Estimates for ideal, clean interfaces

formula & method & work of interfacial separation [J m-2] \\
\hline
P6/mmm TaB$_2$(10-11) covered by C2/m TaSb$_2$(20-1) & ML-predicted r²SCAN+rVV10 & 1.51 \\
R-3c InF$_3$(10-14) covered by P-43m Cu$_3$VSe$_4$(100) & ML-predicted r²SCAN+rVV10 & 0.54 \\